Surrogate-model predictions for materials that may not exist (not calculations):

lead monoxide [P4/nmm], N substitutional on O (NO), in the growth environment that most promotes this defect; ML-r2SCAN+rVV10 with HSE06 band edges (remark: further charges may be stable); formation energy with Fermi level in mid gap: 2.61 eV
potassium orthogermanate [P1̄], native O interstitial (Oᵢ), in the growth environment that most promotes this defect; ML-r2SCAN with HSE06 band edges (remark: further charges may be stable); formation energy with Fermi level in mid gap: 1.51 eV